Estimates for ideal, clean interfaces

* Ti3Al(0001)/SnSe(010) [Cmcm] interface: ML-r2SCAN+rVV10 (remark: this method failed a lab check: work of separation) work of separation 2.22 J m-2
* Ag(111) deposited on TiC(001): ML-r2SCAN+rVV10 (remark: this method has passed no lab check, and failed one on pairs that react) work of separation 1.64 J m-2
* Pm-3m FeRh(110) on Fd-3m LaRh2(110): ML-r2SCAN+rVV10 work of separation 3.62 J m-2
* R-3m KErTe2(10-11) on P-3m1 BaMg2Sb2(0001): ML-r2SCAN+rVV10 work of separation 0.39 J m-2
* R-3m RbDyS2(0001) on I4/mmm Ca4As2O(101): ML-r2SCAN+rVV10 work of separation 0.64 J m-2
* Nb4O5(201)/CoGa(111) interface: ML-r2SCAN+rVV10 work of separation 2.96 J m-2
* ThGe(100)/Mg(0001) interface: ML-r2SCAN+rVV10 work of separation 1.36 J m-2
* ScS(100)/Pd7Se2(001) interface: ML-r2SCAN+rVV10 work of separation 2.09 J m-2
* P63/mmc Ti(10-10) on Fm-3m SnF3(110): ML-r2SCAN+rVV10 (remark: this method failed a lab check: work of separation) work of separation 3.8 J m-2
* ZrSiS(001)/polar orthorhombic ZrO2(110) interface: ML-r2SCAN+rVV10 (remark: this method failed a lab check: work of separation) work of separation 0.51 J m-2
* GeF2(101)/Al4CO4(110) interface: ML-r2SCAN+rVV10 work of separation 1.17 J m-2
* TaON(11-1)/RbCl(100) interface: ML-r2SCAN+rVV10 work of separation 0.47 J m-2
* Y4C5(010)/TiO2(101) [I41/amd] interface: ML-r2SCAN+rVV10 (remark: this method failed a lab check: work of separation) work of separation 2.31 J m-2
* Ga(010) deposited on Al-ended Ta2AlC(0001): ML-r2SCAN+rVV10 (remark: this method has passed no lab check, and failed one on pairs that react) work of separation 2.36 J m-2
* Y2C(0001)/KCl(100) interface: ML-r2SCAN+rVV10 (remark: this method failed a lab check: work of separation) work of separation 0.28 J m-2
* VP(10-10)/LaNbO4(110) interface: ML-r2SCAN+rVV10 (remark: this method failed a lab check: work of separation) work of separation 0.49 J m-2